Estimates only: a machine-learned model predicted what each named method would give, and no value below is a calculation or measurement. Some random noise has been added.

The short answer is that the surrogate r2SCAN interfacial segregation energy for an extra S atom between lattice sites where V3Si meets Si(110) (remark: an idealized interface) is -1.9 eV.
Based on surrogate r2SCAN, the segregation energy per dopant atom for Se at a site normally held by Si at the plane of contact between Rh and Si(001) (remark: an idealized interface) is estimated at -1.6 eV.
Property: segregation energy (minimum dopant energy over interface sites minus its energy within the semiconductor); system: one In atom in place of a host Ge atom placed at the WGe2-on-Ge(111) interface (remark: an idealized interface); surrogate r2SCAN value: -0.67 eV.
Note on an interstitial Ni atom at the buried interface of Be-covered Ge(110) (remark: an idealized interface): bulk-to-interface transfer energy (dopant energy at the best interface site minus that in the semiconductor) with surrogate r2SCAN is -1.9 eV.
For Ga substituting for Si at the interface of Pd (fcc) on Si(110) (remark: an idealized interface), surrogate r2SCAN gives the segregation energy as -0.8 eV.
